formula, space group, theory, bulk modulus B [GPa]
NiTl, "Pm-3m, no. 221", ML-DFT-r2SCAN, 106
Sc6Ge3Sb, Amm2, ML-DFT-r2SCAN, 86
Na2Ni3Sn5, Cmc21, ML-DFT-r2SCAN, 67
NdScCr2B8, Amm2, ML-DFT-r2SCAN, 201
MgZrTa, Pmmm, ML-DFT-r2SCAN, 85
Cr5AuLa2, "C2/c, no. 15", ML-DFT-PBEsol, 103
KHTeSF4, P21, ML-r2SCAN+rVV10, 17.0
Y7Si2Te2, "P-4m2, no. 115", ML-DFT-r2SCAN, 64